Predictions of a model fitted to DFT for materials that may not exist:

According to ML-r2SCAN+rVV10, C18H22CoN4O16 [P-1, No. 2] has an elastic constant C12 of 16 GPa.

According to ML-r2SCAN, AgGaSnO4 [Imma, No. 74] has an elastic constant C12 of 102 GPa.

According to ML-r2SCAN+rVV10, C16H12I2 [P4212] has an elastic constant C12 of 8 GPa.

According to ML-r2SCAN+U, chromium(II) orthophosphate (Cr3(PO4)2) [P-1, No. 2] has an elastic constant C12 of 57 GPa.

According to ML-r2SCAN, Yb4Li4Fe3H22 [P-43m, No. 215] has an elastic constant C12 of 30 GPa.

At the ML-r2SCAN+rVV10 level, Sr5ScS6 [C2/m, No. 12] shows an elastic constant C12 of 31 GPa.

At the ML-r2SCAN level, tricopper silicide (Cu3Si) [I4/mmm, No. 139] shows an elastic constant C12 of 143 GPa.

At the ML-r2SCAN level, Ba2CaAl18Co12 [R3m, No. 160] shows an elastic constant C12 of 50 GPa.